Machine-learning estimates, not calculations

With ML-DFT-HSE06, we obtain for Mg on Ti's site next to interstitial Fe in anatase TiO2 (space group I41/amd) a complex binding energy (positive = bound) for (Mg_Ti–Fe_i)⁻ from Mg_Ti²⁻ + Fe_i⁺ of 0.42 eV.
Calculations on Be on B's site next to Y on B's site in BN (space group F-43m) with ML-predicted DFT-HSE06 yield a complex binding energy (positive = bound) for neutral defects of 1.37 eV.
Calculations on a defect pair of a Fe interstitial and a F interstitial in bixbyite indium(III) oxide with ML-DFT-HSE06 yield a complex binding energy (positive = bound) for neutral defects of 2.22 eV.
Calculations on a defect pair of a N substitutional on O and a C substitutional on O in hafnon (hafnium silicate) with ML-predicted DFT-HSE06 yield a complex binding energy (positive = bound) for (C_O–N_O)²⁺ from C_O²⁺ + N_O⁰ of 3.68 eV.
With ML-predicted DFT-HSE06, we obtain for a defect pair of a vanadium interstitial and a Cu interstitial in diamond cubic silicon a complex binding energy (positive = bound) for (Cu_i–vanadium_i)⁺ from Cu_i⁺ + vanadium_i⁰ of 0.59 eV.
With surrogate DFT-HSE06, we obtain for a defect pair of a Li interstitial and a La substitutional on In in InGaZnO4 (IGZO) (space group P2/m, no. 10) (chemically ordered alloy) a complex binding energy (positive = bound) for (La_In–Li_i)⁺ from La_In⁰ + Li_i⁺ of 0.1 eV.
With ML-DFT-HSE06, we obtain for Ag on Al's site next to In on Al's site in alpha-Al2O3 (space group R-3c) a complex binding energy (positive = bound) for neutral defects of 0.25 eV.
With estimated DFT-HSE06, we obtain for a defect pair of a N substitutional on O and a B substitutional on Zr in monoclinic zirconium dioxide a complex binding energy (positive = bound) for (B_Zr–N_O)²⁻ from B_Zr⁻ + N_O⁻ of 0.1 eV.
With ML-predicted DFT-HSE06, we obtain for As on Te's site next to C on Te's site in zinc-blende CdTe (space group F-43m) a complex binding energy (positive = bound) for (As_Te–C_Te)⁻ from As_Te⁻ + C_Te⁰ of 0.43 eV.
Calculations on a defect pair of a Li interstitial and a Be interstitial in monoclinic hafnia with ML-predicted DFT-HSE06 yield a complex binding energy (positive = bound) for (Be_i–Li_i)⁺ from Be_i⁰ + Li_i⁺ of 0.25 eV.
Calculations on a defect pair of a Si substitutional on Ga and a Li substitutional on Ga in zincblende gallium antimonide (space group F-43m, no. 216) with ML-predicted DFT-HSE06 yield a complex binding energy (positive = bound) for neutral defects of 1.22 eV.
Calculations on a defect pair of a vanadium substitutional on Si and a Ga substitutional on Si in 4H-silicon carbide with ML-predicted DFT-HSE06 yield a complex binding energy (positive = bound) for (Ga_Si–vanadium_Si)²⁻ from Ga_Si⁻ + vanadium_Si⁻ of -0.48 eV.
Calculations on a defect pair of a N substitutional on P and a Ga substitutional on In in ZB indium phosphide with surrogate DFT-HSE06 yield a complex binding energy (positive = bound) for EF at the VBM of -0.11 eV.
With ML-DFT-HSE06, we obtain for Ca on Ga's site next to Re on Ga's site in beta-Ga2O3 (space group C2/m) a complex binding energy (positive = bound) for (Ca_Ga–Re_Ga)²⁺ from Ca_Ga⁻ + Re_Ga³⁺ of 1.23 eV.
Calculations on a defect pair of a N interstitial and a N substitutional on O in tetragonal tin monoxide with ML-estimated DFT-HSE06 yield a complex binding energy (positive = bound) for neutral defects of 1.66 eV.
With estimated DFT-HSE06, we obtain for Zn on Mg's site next to a vacancy of O in MgO (space group Fm-3m) a complex binding energy (positive = bound) for EF at the CBM of 0.88 eV.
With estimated DFT-HSE06, we obtain for a defect pair of a Fe interstitial and Sn on a lattice site in diamond-cubic germanium a complex binding energy (positive = bound) for neutral defects of 0 eV.
Calculations on Nb on W's site next to interstitial Na in 2H-WSe2 (space group P63/mmc) with ML-predicted DFT-HSE06 yield a complex binding energy (positive = bound) for neutral defects of 1.83 eV.
With ML-predicted DFT-HSE06, we obtain for a defect pair of a W substitutional on Hf and an Al substitutional on Zr in ordered Hf0.5Zr0.5O2 (space group Pc, no. 7) (chemically ordered alloy) a complex binding energy (positive = bound) for Fermi level at the host's own trapped hole's level of 0.17 eV.
Calculations on a defect pair of an In substitutional on Ge and an Al substitutional on Ge in alpha-quartz germania with surrogate DFT-HSE06 yield a complex binding energy (positive = bound) for neutral defects of 0.77 eV.
With ML-estimated DFT-HSE06, we obtain for a defect pair of a Ni interstitial and a Se substitutional on Si in zincblende Si0.5Ge0.5 (chemically ordered alloy) a complex binding energy (positive = bound) for (Se_Si–Ni_i)⁺ from Se_Si⁺ + Ni_i⁰ of 0.13 eV.
With ML-predicted DFT-HSE06, we obtain for interstitial Li next to interstitial O in zinc-blende GaAs (space group F-43m) a complex binding energy (positive = bound) for neutral defects of 0.26 eV.
With estimated DFT-HSE06, we obtain for a defect pair of a Na substitutional on Si and a Ge substitutional on Si in α-quartz silica a complex binding energy (positive = bound) for (Ge_Si–Na_Si)⁻ from Ge_Si⁰ + Na_Si⁻ of 0.49 eV.
Calculations on a defect pair of a F substitutional on As and a Cl substitutional on As in c-boron arsenide with ML-predicted DFT-HSE06 yield a complex binding energy (positive = bound) for (Cl_As–F_As)⁺ from Cl_As⁺ + F_As⁰ of 1.22 eV.
Calculations on a defect pair of a Sb substitutional on Zn and a Ga substitutional on Zn in zincblende zinc sulphide with surrogate DFT-HSE06 yield a complex binding energy (positive = bound) for EF at the VBM of -0.26 eV.
With estimated DFT-HSE06, we obtain for a defect pair of a Sc substitutional on Zn and an In substitutional on Zn in wurtzite zinc oxide a complex binding energy (positive = bound) for (In_Zn–Sc_Zn)²⁺ from In_Zn⁺ + Sc_Zn⁺ of -0.45 eV.
Calculations on a defect pair of an O substitutional on S and a Li substitutional on Mo in molybdenite (molybdenum disulphide) (space group P6_3/mmc, no. 194) with surrogate DFT-HSE06 yield a complex binding energy (positive = bound) for (Li_Mo–O_S)³⁻ from Li_Mo³⁻ + O_S⁰ of 0.5 eV.
With surrogate DFT-HSE06, we obtain for a defect pair of a Cu interstitial and Mg on a lattice site in C (carbon) (space group Fd-3m, no. 227) a complex binding energy (positive = bound) for EF at the CBM of 1.42 eV.
Calculations on a defect pair of a C interstitial and a Te substitutional on N in β-silicon nitride with ML-estimated DFT-HSE06 yield a complex binding energy (positive = bound) for EF at the VBM of -0.98 eV.
Calculations on N on O's site next to Ti on Sc's site in cubic Sc2O3 (space group Ia-3) with surrogate DFT-HSE06 yield a complex binding energy (positive = bound) for (N_O–Ti_Sc)²⁻ from N_O⁻ + Ti_Sc⁻ of -0.12 eV.
Calculations on S on N's site next to W on Al's site in wurtzite AlN (space group P63mc) with surrogate DFT-HSE06 yield a complex binding energy (positive = bound) for neutral defects of 1.89 eV.
Calculations on Ge on Sn's site next to interstitial Mn in rutile SnO2 (space group P42/mnm) with ML-predicted DFT-HSE06 yield a complex binding energy (positive = bound) for (Ge_Sn–Mn_i)⁰ from Ge_Sn⁰ + Mn_i⁰ of 0.28 eV.